1. a-Si₀.₉Mg₀.₁OxNy (N/(N+O) = 0.2): an ML model of a learned potential density ρ 2.46 g/cm³